Surrogate-model predictions

Compound  Functional  Remark  Work of separation [J m-2]
film of Pb(100) on Ga$_{2}$S$_{3}$(010)  ML-predicted r2SCAN+rVV10  this method failed a lab check: work of separation  0.56
film of TiSi$_{2}$(010) (Fddd) on Ge$_{4}$As$_{2}$Te$_{7}$(0001)  ML-predicted r2SCAN+rVV10  this method failed a lab check: work of separation  0.96
CuZn(110)/Sc-ended ScB$_{2}$(11$\bar{2}$1)  ML-predicted r2SCAN+rVV10  this method has passed no lab check, and failed one on pairs that react  2.09
film of Cd(0001) on K(100)  ML-predicted r2SCAN+rVV10  -  0.61
film of CsH(100) on Cs$_{2}$GeF$_{6}$(111)  ML-predicted r2SCAN+rVV10  -  0.21
P63/mmc C(0001) on F-43m CdS(111)A  ML-predicted r2SCAN+rVV10  this method failed a lab check: work of separation  0.35
film of CaO(100) on BaGeF$_{6}$(11$\bar{2}$0)  ML-predicted r2SCAN+rVV10  -  0.51
I4/mcm Ba3SiO5(001) on P-421m AgYTe2(001)  ML-predicted r2SCAN+rVV10  -  1.26
film of TiAl(001) on cubic GeTe(100)  ML-predicted r2SCAN+rVV10  this method failed a lab check: work of separation  2.88
film of cubic PbTiO$_{3}$(110) on KPrO$_{2}$(10$\bar{1}$4)  ML-predicted r2SCAN+rVV10  -  0.91
film of Ni$_{3}$C(11$\bar{2}$3) on As$_{2}$Te$_{3}$(001)  ML-predicted r2SCAN+rVV10  this method failed a lab check: work of separation  2.04
film of Ti$_{5}$Te$_{4}$(110) on LaCu$_{2}$(0001)  ML-predicted r2SCAN+rVV10  -  1.29
film of Ta$_{2}$C(01$\bar{1}$1) on Ti$_{3}$Al(0001)  ML-predicted r2SCAN+rVV10  -  4.03
film of SrTl(110) on ZnGeAs$_{2}$(110)  ML-predicted r2SCAN+rVV10  this method failed a lab check: work of separation  1.45
film of Ni(110) on Ca$_{2}$Sn(100)  ML-predicted r2SCAN+rVV10  this method failed a lab check: work of separation  2.25
film of HfMo$_{2}$(110) on Cs$_{2}$TeCl$_{6}$(110)  ML-predicted r2SCAN+rVV10  this method failed a lab check: work of separation  2.21
film of ScGe$_{2}$(021) on Gd$_{2}$BiO$_{2}$(001)  ML-predicted r2SCAN+rVV10  -  2.23
film of TaGe$_{2}$(10$\bar{1}$1) on MoP$_{2}$(010)  ML-predicted r2SCAN+rVV10  -  1.97
Fm-3m Ir(111) on R-3m B6As(0001)  ML-predicted r2SCAN+rVV10  this method failed a lab check: work of separation  3.98
film of SrHg(100) on tetragonal GeO$_{2}$(100)  ML-predicted r2SCAN+rVV10  this method failed a lab check: work of separation  2.29
film of Ru(10$\bar{1}$1) on NaBiO$_{3}$(0001)  ML-predicted r2SCAN+rVV10  this method failed a lab check: work of separation  3.53
film of Nb$_{3}$Sn(100) on Ti$_{6}$Ge$_{5}$(010)  ML-predicted r2SCAN+rVV10  -  3.48
Ru(0001)/BeO(10$\bar{1}$0)  ML-predicted r2SCAN+rVV10  this method failed a lab check: a work of adhesion's change between two substrates  0.9
film of K$_{2}$S(110) on rhombohedral LaAlO$_{3}$(10$\bar{1}$4)  ML-predicted r2SCAN+rVV10  -  0.74
film of Ta$_{2}$C(0001) on KBr(100)  ML-predicted r2SCAN+rVV10  this method failed a lab check: work of separation  0.4
film of LaCuO$_{3}$(10$\bar{1}$4) on AlB2-type YSi$_{2}$(10$\bar{1}$1)  ML-predicted r2SCAN+rVV10  -  3.34
film of NiSi(011) on Mo(110)  ML-predicted r2SCAN+rVV10  -  3.98
film of BaCeO$_{3}$(010) on NaCl(100)  ML-predicted r2SCAN+rVV10  -  0.49
C2/m Ca3V2O8(11-2) on Fdd2 Ag2O3(010)  ML-predicted r2SCAN+rVV10  -  1.57
film of YSi(010) on Ni$_{2}$Si(100)  ML-predicted r2SCAN+rVV10  -  3.33
film of YNi$_{2}$(100) on SrSe(100)  ML-predicted r2SCAN+rVV10  this method failed a lab check: work of separation  1.01
film of TbNiSb(110) on Si$_{3}$Ge(112) [diamond structure (110)]  ML-predicted r2SCAN+rVV10  -  2.1